All values below are estimates from a machine-learned model of what the named method would give, not calculations or measurements. Some random noise has been added.

Density functional theory with ML-estimated HSE06 puts the pair binding energy (neutral charge states, negative if unbound) for one H atom in place of a host Ge atom next to Zr at a site normally held by Si in SiGe at 2.7 eV.
When the 1NN complex of an extra C atom between lattice sites with a single C atom replacing O in HfO2 (Pca21) is treated with ML-estimated HSE06, the neutral-pair binding energy is 3.62 eV.
For Al on the Si sublattice sitting between the Ir2Si (Co2Si type) film and the Si(110) surface (remark: an idealized interface), the solute segregation energy (energy with the dopant at its preferred interface site less that with it in the semiconductor) expected from ML-estimated r2SCAN is -2.0 eV.
The ML-estimated HSE06 functional places the binding energy for one Sb atom in place of a host Ga atom adjacent to the Cl_i defect in Ga2O3 (C2/m) (remark: all defects neutral) at 2.4 eV.
Our ML-estimated r2SCAN estimate of the interfacial segregation energy (energy at the preferred interface site, taking the semiconductor interior as zero) for C at an interstitial site where FeCo2Si meets Si(110) (remark: an idealized interface) is -1.9 eV.
With exchange and correlation described by ML-estimated r2SCAN, the interface segregation energy for a single W interstitial at the interface between amorphous Al2Ti2O7 and Si(001) (remark: an idealized interface; a learned potential made the glass) is -0.8 eV.
Turning to Sc at a site normally held by Ge as a nearest neighbour of an extra Au atom between lattice sites in SiGe (F-43m), the ML-estimated HSE06 defect binding energy (pair and separate parts all uncharged, positive means bound) amounts to 2.6 eV.
Note on an overlayer of La(111) on B-ended ZrB2(0001) (aluminium diboride structure) with 9.0 O atoms per square nanometre at the buried interface (remark: not checked against measurements): work of separation (relaxed separated slabs minus the joined interface, per unit area, with the impurity on its preferred side) with ML-estimated r2SCAN is 0.3 J/m².
The ML-estimated r2SCAN functional places the relaxed adhesion energy (work per area to split the interface, minimized over which surface keeps the impurity) for the Mo(110)/V-ended SrVO3(001) (cubic perovskite structure) boundary decorated with N at an areal density of 9.1 nm^-2 (remark: not checked against measurements) at 0.81 J/m².
ML-estimated r2SCAN predicts the relaxed work of separation for the Os(0001)/PdCoO2(01-12) (delafossite structure) boundary decorated with a sheet density of 5.8e14 H atoms per cm² (remark: not checked against measurements) to be about 1.6 J/m².
Property: interface segregation energy; system: an extra Cr atom between lattice sites at the TiCr2 (relaxed from COD 1525361)/Si(111) interface (remark: an idealized interface); ML-estimated r2SCAN value: -2.3 eV.
